Estimated by a model fitted to DFT

Fm-3m Cs2TeBr6(100) on I-4 ZnAl2Se4(100) / ML-r2SCAN+rVV10 / ideal work of separation (W_sep): 0.1 J/m^2
NbC (110) (rock salt type) with an Os (0001) overlayer / ML-r2SCAN+rVV10 (remark: this method has passed no lab check, and failed one on pairs that react) / separation work: 5 J/m^2
TiAl (110) on a NiSi (011) substrate / ML-r2SCAN+rVV10 / ideal work of separation (W_sep): 3 J/m^2
LaCu2 (0001) on a HfW2 (100) substrate / ML-r2SCAN+rVV10 / ideal work of separation (W_sep): 4 J/m^2
Ru4Si3 (001) on a TiRe (110) substrate / ML-r2SCAN+rVV10 / ideal work of separation (W_sep): 4.9 J/m^2
FePt (100) on a ScB2 (0001) substrate / ML-r2SCAN+rVV10 / ideal work of separation (W_sep): 5.2 J/m^2
tetragonal YSi2 (103) on a CaHCl (001) substrate / ML-r2SCAN+rVV10 (remark: this method failed a lab check: work of separation) / ideal work of separation (W_sep): 0.3 J/m^2
Pd2Si (10−11) (Fe2P type) with a Tl (0001) overlayer / ML-r2SCAN+rVV10 (remark: this method has passed no lab check, and failed one on pairs that react) / separation work: 1.6 J/m^2
WC-ended W2C (110) (ζ-Fe2N type) with a Pt (111) overlayer / ML-r2SCAN+rVV10 (remark: this method has passed no lab check, and failed one on pairs that react) / separation work: 4.6 J/m^2
Ru2B3 (10-12) on a Nb4N5 (100) substrate / ML-r2SCAN+rVV10 / ideal work of separation (W_sep): 3 J/m^2
Pm-3n Nb3Pt(111) on P42/nmc ZrO2(101) / ML-r2SCAN+rVV10 (remark: this method failed a lab check: work of separation) / ideal work of separation (W_sep): 2.4 J/m^2
Na(110) on Li2SiO3(100) (lithium metasilicate structure) / ML-r2SCAN+rVV10 (remark: this method failed a lab check: a work of adhesion's change between two substrates) / separation work: 0.3 J/m^2